Approximate values: calculated results with some random noise added.

Result for MoTe2 on MoSSe, approximate r2SCAN+rVV10 with HSE06 band edges level, electron barrier from the lower sheet into the upper: about -0.41 eV.
Turning to SnSe2 on HfS3, the approximate r2SCAN+rVV10 with HSE06 band edges electron barrier from the lower sheet into the upper amounts to -0.38 eV.
For the electron barrier from the lower sheet into the upper of WTe2/PdSe2 bilayer, approximate r2SCAN+rVV10 with HSE06 band edges yields 0.30 eV.
Question: For MgI2/HfS2 bilayer, what is the electron barrier from the lower sheet into the upper in approximate r2SCAN+rVV10 with HSE06 band edges? Answer: 2.31 eV.
The approximate r2SCAN+rVV10 with HSE06 band edges functional places the electron barrier from the lower sheet into the upper for SnSe2/WTe2 bilayer (remark: unreliable, as it has next to no gap) at about -1.19 eV.
Within the approximate r2SCAN+rVV10 with HSE06 band edges approximation, the electron barrier from the lower sheet into the upper for MoSi2N4 on Mo0.25W0.75Te2 takes the value about 0.26 eV.
Note that the approximate r2SCAN+rVV10 with HSE06 band edges electron barrier from the lower sheet into the upper for Mo0.5W0.5Se2 on PtSSe is about -0.41 eV.
Modelling WS2/BiTeBr bilayer with approximate r2SCAN+rVV10 with HSE06 band edges, one finds that the electron barrier from the lower sheet into the upper is 1.7 eV.
The predicted electron barrier from the lower sheet into the upper for ZrSeS/HfSSe bilayer, using approximate r2SCAN+rVV10 with HSE06 band edges, is about 0.22 eV.
